Sb4Te3Se3 [R3m], Br on Se's site | ML-r²SCAN with HSE06 band edges (remark: further charges may be stable) | (+/0) defect level above the top of the valence band 0.5 eV
I-42d ZnSnAs2(110) on C2/m CuAl(10-1) | ML-r²SCAN+rVV10 (remark: this method failed a lab check) | ideal work of separation 1.6 J/m2
CsZnScS₃ [R3m] | ML-r²SCAN+rVV10 | B_0 48 GPa
Mn3Tl2O5F2 [P-1] | ML-r²SCAN | effective mass of a hole (m*_h) 3 m_0
PbSnO₃/BaₓPb₁₋ₓZrO₃ (x = 0.5) interface, pseudomorphic on BaHf₀.₇₅Ti₀.₂₅O₃(001) | an ML model of a dielectric-dependent hybrid + spin-orbit coupling (remark: this method failed a lab check) | conduction band offset (Ba₀.₅Pb₀.₅ZrO₃ relative to PbSnO₃) 1.4 eV
K(110) on B-ended ScB2(0001) (aluminium diboride structure) | ML-r²SCAN+rVV10 (remark: this method failed a lab check) | ideal work of separation 1.9 J/m2
amorphous Si61Te31B8 oxynitride with 18% N | ML-r²SCAN+rVV10 (remark: a learned potential made the glass) | formation energy per atom -2.1 eV/atom
orthorhombic YAlO₃(100)/cubic GaP(110) interface | ML-r²SCAN+rVV10 (remark: this method failed a lab check) | ideal work of separation 1.3 J/m2
Cr₂Ni₅Ge₄ [P6̄2m] | ML-r²SCAN, quasi-harmonic to first order | α_V/3 at 300 K (r2SCAN) 14 ×10⁻⁶ K⁻¹
cubic Mg₂Ge(110)/monoclinic Cu₂GeSe₃(010) interface | ML-r²SCAN+rVV10 (remark: this method failed a lab check) | ideal work of separation 1.2 J/m2
GeSiS₄ [I4̄], As(S) | ML-HSE (remark: further charges may be stable) | (+/0) defect level above the top of the valence band 1.0 eV
LaAgSn₂Se₄ [P2/m] | ML-r²SCAN+rVV10 | predicted energy band gap 0.6 eV
Al2(CN2)S2 [C2/m] | ML-r²SCAN (remark: without LO-TO splitting) | ω_max(Γ) 2236 1/cm
Al0.5625Ga0.4375Sb/AlAs0.25Sb0.75 on InP(001) | ML-HSE06 + spin-orbit coupling (remark: this method failed a lab check) | valence band offset (Al₀.₅₆₂₅Ga₀.₄₃₇₅Sb relative to AlAs₀.₂₅Sb₀.₇₅) 0.4 eV
Tl₃PO₄ [P6₃] | ML-HSE | predicted energy band gap 3.5 eV
LaScₓLu₁₋ₓO₃ (x = 0.5)/SrSnO₃ interface, pseudomorphic on BaHf₀.₇₅Ti₀.₂₅O₃(001) | an ML model of a dielectric-dependent hybrid + spin-orbit coupling (remark: this method failed a lab check) | valence band offset (LaSc₀.₅Lu₀.₅O₃ relative to SrSnO₃) 0.9 eV
BiAl₃Te₆ [P3̄1m] | ML-r²SCAN+rVV10 | shear modulus 12 GPa
amorphous Ti60Ta33Pb7 oxide | ML-r²SCAN with HSE06's shift (remark: a learned potential made the glass; this method failed a lab check) | predicted optical band gap (Tauc) 4.1 eV
BaYPt2P2 [P-3m1] | ML-r²SCAN | predicted energy band gap 0.0 eV
K₃SrNp₂O₉ [P3̄m1] | ML-r²SCAN | predicted energy band gap 0.1 eV
C₃₁H₃₄Co₃O₆Ta₃ [P1] | ML-r²SCAN+rVV10 | E_f -0.2 eV/atom
BeO [P42/mnm], Co on Be's site | ML-HSE (remark: further charges may be stable) | (0/−) defect level above the top of the valence band 6.4 eV
Sc₂ZrN₃ [I4/mmm], (112) surface | ML-r²SCAN | surface energy per unit area 1.8 J/m2
TiTaF [Cm] | ML-r²SCAN+rVV10 (remark: without LO-TO splitting) | ω_max(Γ) 400 1/cm
AgScP₂O₇ [C2], (131̄) surface, from the bulk band edges | ML-HSE | ionization potential 7.9 eV
RuAl(110)–single-layer GaTe interface | ML-r²SCAN+rVV10 with HSE06 band edges (remark: this method failed a lab check) | n-type SBH 0.8 eV
β-(AlₓGa₁₋ₓ)₂O₃ (x = 0.375)/β-Al₀.₂₅In₀.₅Ga₁.₂₅O₃ interface, pseudomorphic on β-AlGaO₃(010) | an ML model of a dielectric-dependent hybrid + spin-orbit coupling (remark: this method failed a lab check) | conduction band offset (β-Al₀.₂₅In₀.₅Ga₁.₂₅O₃ relative to β-Al₀.₇₅Ga₁.₂₅O₃) -1.2 eV
InHf₂O₄N [Cmcm] | ML-r²SCAN (remark: without LO-TO splitting) | ω_max(Γ) 808 1/cm
Mg(101̄0)–single-layer MoSSe (S side down) interface | ML-r²SCAN+rVV10 with HSE06 band edges (remark: this method failed a lab check) | n-type SBH 0.3 eV
Hg₆H₈BaO₁₀S₂ [P3̄1m] | ML-HSE | predicted energy band gap 2.8 eV
Zr₆AuAl₂ [P6̄2m], (101̄1) surface | ML-r²SCAN+rVV10 | work function 3.7 eV
SeBrCl [P21/c], (001) surface | ML-r²SCAN+rVV10 | ionization potential 6.4 eV